Surrogate-model predictions

Formula	Theory	Remark	Work of separation [J/m²]
tetragonal MgF2(110) with a cubic YH2(110) overlayer	surrogate r²SCAN+rVV10	this method failed a lab check: work of separation	0.96
cubic SrN2O6(111) with a fcc Rh(111) overlayer	surrogate r²SCAN+rVV10	this method failed a lab check: work of separation	0.63
tetragonal NbTe4(111) with a cubic SrPd2(111) overlayer	surrogate r²SCAN+rVV10	-	1.9
R-3c Ni3C(01-12) on F-43m AlAs(110)	surrogate r²SCAN+rVV10	this method failed a lab check: work of separation	2.69
Fm-3m TaC(100) on Im-3m Li(100)	surrogate r²SCAN+rVV10	-	1.62
orthorhombic ScSi(001) with a TiSi2(001) [Fddd] overlayer	surrogate r²SCAN+rVV10	-	2.39
orthorhombic CuSbS2(001) with an orthorhombic Hf3AlN(001) overlayer	surrogate r²SCAN+rVV10	this method failed a lab check: work of separation	2.93
cubic TiC(100) with a hexagonal Ni3N(11-21) overlayer	surrogate r²SCAN+rVV10	-	2.89
wurtz-stannite Cu2CdSiSe4(010) with an orthorhombic SrH2(001) overlayer	surrogate r²SCAN+rVV10	-	0.97
cubic Ca(111) with a hexagonal La(0001) overlayer	surrogate r²SCAN+rVV10	-	1.29
hexagonal BeO(11-20) with a tetragonal Na2HgO2(110) overlayer	surrogate r²SCAN+rVV10	-	1.13
tetragonal Nb3B2(111) with a hexagonal Sr(10-10) overlayer	surrogate r²SCAN+rVV10	-	2.25
fcc Ag(100) with a hexagonal TaS2(0001) overlayer	surrogate r²SCAN+rVV10	-	1.4
tetragonal K2PtCl4(001) with a fcc Pd(111) overlayer	surrogate r²SCAN+rVV10	this method failed a lab check: work of separation	0.28
orthorhombic KAuO2(011) with an orthorhombic InI(001) overlayer	surrogate r²SCAN+rVV10	-	0.42
monoclinic NbAs2(20-1) with a tetragonal NbPd3(001) overlayer	surrogate r²SCAN+rVV10	-	3.3
tetragonal CuAl2(110) with a tetragonal Co2B(110) overlayer	surrogate r²SCAN+rVV10	-	4.05
trigonal SiO2(10-11) with a monoclinic Ta2O5(100) overlayer	surrogate r²SCAN+rVV10	-	2.06
tetragonal AgLaOS(001) with a tetragonal Zr3Te(100) overlayer	surrogate r²SCAN+rVV10	this method failed a lab check: work of separation	2.86
bcc Mo(111) with a cubic LaRu2(100) overlayer	surrogate r²SCAN+rVV10	-	4.43
orthorhombic LaRh(010) with a CsCl-type HoHg(100) overlayer	surrogate r²SCAN+rVV10	-	2.09
Pnma Ir2Si(010) on Pnma Pd3B(001)	surrogate r²SCAN+rVV10	-	3.8
fcc Rh(100) with a β′-TaRu(101) overlayer	surrogate r²SCAN+rVV10	-	5.56
P-3m1 Ta2C(10-10) on P2/c YTaO4(001)	surrogate r²SCAN+rVV10	this method failed a lab check: work of separation	2.49
ZrSi2-type HfGe2(010) with a cubic HoTl(100) overlayer	surrogate r²SCAN+rVV10	-	3.28
Fm-3m CrN(100) on P42/ncm AuBr(001)	surrogate r²SCAN+rVV10	-	0.48
tetragonal TaTe4(110) with a C15 ScNi2(110) overlayer	surrogate r²SCAN+rVV10	-	2.52
P63/mcm Sc5Ge3(10-11) on Fddd TiGe2(111)	surrogate r²SCAN+rVV10	-	2.29
hexagonal CdS(10-10) with a hexagonal Ta2GaC(0001) overlayer	surrogate r²SCAN+rVV10	this method failed a lab check: work of separation	2.28
tetragonal Nb5Te4(110) with a FeB-type ZrGe(001) overlayer	surrogate r²SCAN+rVV10	-	1.18
fcc Pd(111) with an orthorhombic FeAl6(001) overlayer	surrogate r²SCAN+rVV10	-	4.59
rhombohedral CuGaO2(01-12) with a tetragonal Sm2O2Te(103) overlayer	surrogate r²SCAN+rVV10	-	1.02